Neural-network predictions for materials that may not exist

compound  space group  method  result
SnCrO4  Cmcm  ML-r²SCAN  electron polaron binding energy E_p 181 meV
Ti6Co5PbAu9  Fddd  ML-r²SCAN  charge-current spin polarization P_j 15 %